Surrogate-model predictions

α-Al2O3, interstitial Na next to interstitial Ni | ML-predicted HSE06 (remark: shallow levels aren't counted) | charge transition level (+4/+3) below the conduction band minimum 7.72 eV
InP, -2 state of vacancy-assisted Te on P sites (with V_P), zinc-blende | ML-r2SCAN | kinetic barrier to long-range diffusion 2.72 eV
SiC (F-43m), Au hopping via vacancies, 3C, on Si's site, paired with a vacancy of Si, charge +1 | estimated HSE06 | diffusion barrier 4.87 eV
fluorite CeO2, Fe incorporated on the Ce sublattice neighboring a vanadium interstitial defect | ML-HSE06 (remark: shallow levels aren't counted) | transition level above valence band (+5/+4) 0.36 eV
diamond (C), H on the C sublattice directly beside Be substituting for C | estimated HSE06 (remark: shallow levels aren't counted) | -1/-2 level relative to the VBM 2.67 eV
rutile SnO2, V_Sn-C_i pair | estimated HSE06 | pair binding energy (v_Sn(0) + C_i(+2) → v_Sn–C_i(+2)) 5.74 eV
Si2N2O (Cmc21), Y on the Si sublattice with a single H interstitial as its nearest neighbour | ML-predicted HSE06 | binding energy (positive if they attract) (between neutral defects) 4.94 eV
hexagonal GaN, Na interstitial in the first coordination shell of the Sn_Ga substitutional defect | surrogate HSE06 | binding energy (positive if they attract) (Sn_Ga(+1) + Na_i(+1) → Sn_Ga–Na_i(+2)) -0.45 eV
zinc-blende GaAs, Fe substituting for Ga beside a F_As substitution | estimated HSE06 (remark: shallow levels aren't counted) | energy of the +1/-1 transition above the valence band top 1.04 eV
rutile TiO2, Si_Ti-Cl_i pair | estimated HSE06 (remark: shallow levels aren't counted) | transition level above valence band (+2/+1) 0.38 eV
hafnon (HfSiO4), single F interstitial adjacent to C occupying one O site | ML-estimated HSE06 | stabilization energy of the pair in C_O(0) + F_i(-1) → C_O–F_i(-1) 1.3 eV
monoclinic ZrO2, F on O's site next to interstitial N | ML-predicted HSE06 | reaction energy gain for F_O(+1) + N_i(+1) → F_O–N_i(+2) -0.05 eV